Values estimated by a neural network for known or invented materials (not simulated directly):

We ran ML-r²SCAN on CuGaSc₂Si₂Te₉ (I4̄) and found that its largest electromechanical coupling k_t² is 0.20 %.
We ran ML-r²SCAN+rVV10 and r²SCAN on MgSrBaAs₂ (Cmc2₁) and found that its largest electromechanical coupling k_t² is 5.88 %.